Estimates from a network trained on simulations (not simulated directly)

Crystal	Symmetry	System	Theory	Remark	Result
amorphous Sn39Si30In19Zr12 oxide	-	-	ML-r²SCAN	a learned potential made the glass	static dielectric constant 11.9
SnMo2Si	Ama2	-	ML-r²SCAN	-	bulk modulus B0 189 GPa
largely disordered LuZn gate electrode on a-ZrO2	-	-	ML-r²SCAN	a learned potential made the glass	unrelaxed work of separation 4.37 J/m2
orthorhombic Y2SrO4	Cmcm, #63	zirconium-for-yttrium substitution (ZrY)	ML-r²SCAN with HSE06 band edges	further charges may be stable	ε(+1/0) − Ev 4.36 eV